amorphous La–Ti–O (33 at.% La, 5.8 at.% Ti and 61.2 at.% O); ML-r2SCAN (remark: a learned potential made the glass); zero-frequency dielectric constant 25.9
amorphous Hf–Al–O–N (22.8 at.% Hf, 14.6 at.% Al, 53.3 at.% O and 9.4 at.% N); ML-r2SCAN (remark: a learned potential made the glass); zero-frequency dielectric constant 16.5
amorphous Ta66Si22W12 oxide; ML-r2SCAN (remark: a learned potential made the glass); zero-frequency dielectric constant 13.0
amorphous Ta80Nb20 oxide; ML-r2SCAN (remark: a learned potential made the glass); zero-frequency dielectric constant 20.3
amorphous MgAsS (atomic ratio Mg:As:S = 35:43:22); ML-r2SCAN (remark: a learned potential made the glass); zero-frequency dielectric constant 12.4
amorphous Hf–Ta–Al–O (13.5 at.% Hf, 12.6 at.% Ta, 6.1 at.% Al and 67.7 at.% O); ML-r2SCAN (remark: a learned potential made the glass); zero-frequency dielectric constant 16.6
amorphous Si–Ca–O–N (38.2 at.% Si, 1.6 at.% Ca, 24.7 at.% O and 35.5 at.% N); ML-r2SCAN (remark: a learned potential made the glass); zero-frequency dielectric constant 7.07
amorphous Si–Sr–O (26.7 at.% Si, 9.9 at.% Sr and 63.4 at.% O); ML-r2SCAN (remark: a learned potential made the glass); zero-frequency dielectric constant 6.61
amorphous Si97Co3 oxynitride with 52% N; ML-r2SCAN (remark: a learned potential made the glass); zero-frequency dielectric constant 6.46
amorphous Sn–Zn–Ga–Al–O (26.9 at.% Sn, 3.9 at.% Zn, 3.2 at.% Ga, 1.4 at.% Al and 64.6 at.% O); ML-r2SCAN (remark: a learned potential made the glass); zero-frequency dielectric constant 14.3
amorphous Nb–W–O–N (26.1 at.% Nb, 6.5 at.% W, 32.3 at.% O and 35 at.% N); ML-r2SCAN (remark: a learned potential made the glass); zero-frequency dielectric constant 28.2
amorphous Ta–P–O (18 at.% Ta, 10.6 at.% P and 71.4 at.% O); ML-r2SCAN (remark: a learned potential made the glass); zero-frequency dielectric constant 12.6
amorphous NbSi (atomic ratio Nb:Si = 65:35); ML-r2SCAN (remark: a learned potential made the glass); zero-frequency dielectric constant 17.8
amorphous AlN (atomic ratio Al:N = 83:17, mass density 2.615 g cm⁻³); ML-r2SCAN (remark: a learned potential made the glass); zero-frequency dielectric constant 16.1
amorphous Zr55Mg45 oxynitride with 43% N; ML-r2SCAN (remark: a learned potential made the glass); zero-frequency dielectric constant 21.4
amorphous Zn–Mg–O (40.5 at.% Zn, 9.5 at.% Mg and 50 at.% O); ML-r2SCAN (remark: a learned potential made the glass); zero-frequency dielectric constant 11.4
amorphous SiC0.082N0.959 (mass density 2.334 g cm⁻³); ML-r2SCAN (remark: a learned potential made the glass); zero-frequency dielectric constant 8.6
amorphous Si68B32 oxynitride with 27% N; ML-r2SCAN (remark: a learned potential made the glass); zero-frequency dielectric constant 4.50
amorphous Zr83Sr17 oxide; ML-r2SCAN (remark: a learned potential made the glass); zero-frequency dielectric constant 21.4
amorphous W–Hf–O (17.6 at.% W, 9.9 at.% Hf and 72.5 at.% O); ML-r2SCAN (remark: a learned potential made the glass); zero-frequency dielectric constant 11.2
amorphous Al58Se27P15 oxide; ML-r2SCAN (remark: a learned potential made the glass); zero-frequency dielectric constant 7.02
amorphous AsSbSe (atomic ratio As:Sb:Se = 41:16:43); ML-r2SCAN (remark: a learned potential made the glass); zero-frequency dielectric constant 16.9
amorphous Sn–In–Ge–Al–O (14.4 at.% Sn, 11.5 at.% In, 5.8 at.% Ge, 4.3 at.% Al and 64 at.% O); ML-r2SCAN (remark: a learned potential made the glass); zero-frequency dielectric constant 13.6
amorphous Hf90Y10 oxynitride with 22% N; ML-r2SCAN (remark: a learned potential made the glass); zero-frequency dielectric constant 21.8